Values estimated by a neural network for real and hypothetical materials.

[ML-r2SCAN+rVV10] B₂Se₅ (C2, No. 5): bulk elastic modulus = 22.9 GPa